Surrogate-model predictions

## monoclinic HfO₂ (P2₁/c, No. 14), Mn–B defect pair (Mnᵢ–B_Hf)
ML-HSE06 results
binding energy of the complex for B_Hf (q = 0) + Mnᵢ (q = +4) ⇌ (B_Hf-Mnᵢ) (q = +4) (energy released on pairing): 3.04 eV

## alpha-Al2O3 (R-3c), Li on Al's site next to a vacancy of O
surrogate HSE06 results
binding energy of the complex for neutral pair from neutral constituents (energy released on pairing): 7.49 eV

## Si, Be–Se defect pair (Beᵢ–Se_Si)
ML-estimated HSE06 results
binding energy of the complex for Fermi level at the conduction band minimum (energy released on pairing): 0.87 eV

## 4H-SiC, Si–Sc defect pair (Si_C–Sc_C)
ML-predicted HSE06 results
binding energy of the complex for Fermi level in the middle of the gap (energy released on pairing): 0.4 eV

## monoclinic ZrO2 (P21/c), Cu on Zr's site next to Ga on Zr's site
ML-estimated HSE06 results
remark: shallow levels aren't counted
charge-state transition level (−1/−2) referenced to the VBM: 1.42 eV